Predictions of a model fitted to DFT for real and hypothetical materials (not calculations):

When K3Si2Se6 (Cc) is calculated with ML-HSE06, the predicted band gap is 2.5 eV.

We ran ML-r²SCAN+rVV10 on Ti3TaTe8 (R-3m) and found that its plasma frequency is 2.7 eV.

We ran ML-r2SCAN on the sodium copper selenide NaCuSe (P6_3/mmc) and found that its predicted band gap is 0.4 eV.

We ran ML-HSE06 on Zr replacing Si (ZrSi) in Cu2SiS3 (Cc) (remark: further charges may be stable) and found that its transition level above valence band (+1/0) is 0.0 eV.

We ran ML-HSE06 on the yttrium gadolinium oxide YGd3O6 (R3) and found that its predicted band gap is 5.7 eV.

When a (201) slab of thulium manganese phosphide TmMnP (Pnma) is calculated with ML-r2SCAN, the work function is 3.4 eV.

When a (01-18) slab of Mn-Cr-Zn compound MnCr4Zn3 (R-3m) is calculated with ML-r2SCAN, the adsorption energy of CH3 by r2SCAN is 0.1 eV.

When a (11-3) slab of lead tantalum oxide PbTa2O6 (C2/c) is calculated with ML-r2SCAN, the surface energy is 0.8 J/m².

We ran ML-r²SCAN+rVV10 with HSE06 band edges on a Be interstitial (Be_i) in cadmium beryllium sulfide Cd3BeS4 (I-42m) (under the most favorable growth conditions for the defect) (remark: further charges may be stable) and found that its formation energy with Fermi level in mid gap is 1.2 eV.

When SrPBaPd2 (I-4m2) is calculated with ML-r2SCAN, the plasma frequency is 2.8 eV.

We ran ML-r²SCAN+rVV10 with HSE06 band edges on SrH2(100) (Pnma) on a SrTiO3(110) (Pm-3m) substrate and found that its valence offset (film less substrate) is 1.2 eV.

We ran ML-r²SCAN with HSE06 band edges on FeAs on Si(110), with segregated P (remark: this method failed a lab check) and found that its electron barrier is 0.3 eV.

When P replacing S (PS) in chalcopyrite CuBS2 is calculated with ML-r²SCAN with HSE06 band edges (remark: further charges may be stable), the transition level above valence band (0/-1) is 1.1 eV.

When LiBr(100) (Fm-3m) on a Cs2P3(111) (Fmmm) substrate, coincidence cell 3 is calculated with ML-r²SCAN+rVV10 with HSE06 band edges, the valence offset (film less substrate) is -4.0 eV.

We ran ML-r²SCAN with HSE06 band edges on an O interstitial (O_i) in lead titanium oxide PbTiO4 (I4_1/a) (under the most favorable growth conditions for the defect) (remark: further charges may be stable) and found that its formation energy with Fermi level in mid gap is 2.5 eV.

We ran ML-r2SCAN on the (100) surface of Y2CoVN4 (C2) and found that its ionization potential is 3.4 eV.

We ran ML-DD-RSH-CAM on N replacing O (NO) in CsU3TaNb2Tl2O18 (Imma) (remark: further charges may be stable) and found that its transition level above valence band (+1/0) is 1.5 eV.

When a-Ge0.28Se0.24Te0.23Si0.13Sb0.12 is calculated with an ML model of a learned potential, the density is 4.7 g/cm³.

We ran ML-r²SCAN+rVV10 on the Li(110) (Im-3m)/Bi2GeTe4(0001) (R-3m) interface (remark: this method failed a lab check) and found that its work of separation is 1.2 J/m².

We ran ML-r2SCAN on the rubidium sodium vanadium oxide Rb2NaVO4 (C2/m) (temperature: 300 K) and found that its isotopically pure lattice thermal conductivity is 0.9 W/(m K).

When the (0001) surface of Mg2Pt3O8 (R-3m) is calculated with ML-r2SCAN, the surface energy is 0.7 J/m².

When Os dissolved in Pt at 700 K is calculated with ML-r2SCAN, the free energy of segregation to grain boundaries is 0.0 eV.

When the interface of In0.5625Al0.1875Ga0.25Sb with Al0.375In0.625Sb grown on AlSb(110) is calculated with ML-HSE06 + SOC (remark: this method failed a lab check), the electron barrier from the first layer into the second is 0.2 eV.

When Y4GeIn2Se (P2/m) is calculated with ML-r²SCAN+rVV10, the formation energy is -1.0 eV per atom.